Surrogate-model predictions:

amorphous Si58Sc23Sr19 oxynitride with 22% N
functional: an ML model of a learned potential
mass density: 3.24 g/cm^3

V3Ir contact to InAs(100)
functional: ML-r2SCAN with HSE06 band edges
remark: this method failed a lab check
n-type SBH: -0.30 eV

Pb(111)/MoN-ended δ-MoN-structured MoN(11−20) interface
functional: ML-r2SCAN+rVV10
remark: this method failed a lab check
interfacial work of separation: 1.70 J/m2

PtSi contact to 4H-SiC(000-1)
functional: ML-r2SCAN with HSE06 band edges
remark: this method failed a lab check
n-type SBH: 1.43 eV

K(110) on ZrSiO4(101) (zircon structure)
functional: ML-r2SCAN+rVV10 with HSE06 band edges
n-type SBH: 1.70 eV

hexagonal potassium antimonide
functional: ML-HSE
high-frequency dielectric constant: 5.78

Y3In7 [Im-3m]
functional: ML-r²SCAN
electrical resistivity at 300 K: 30.7 μΩ-cm

CaNb(PO4)2 [C2/m], (11-1) surface, from the bulk band edges
functional: ML-HSE
ionization energy: 6.43 eV